Machine-learning estimates, not calculations

Calculations on interstitial Co next to interstitial Si in diamond cubic Si (Fd-3m) with estimated DFT-HSE06 yield a binding energy E_b (E_F at the CBM, isolated defects minus complex) of 1.71 eV.

With estimated DFT-HSE06, we obtain for Na in an interstitial position adjacent to substitutional Y on the Ga site in wurtzite gallium mononitride (No. 186) a binding energy E_b (E_F at the VBM, isolated defects minus complex) of 0.12 eV.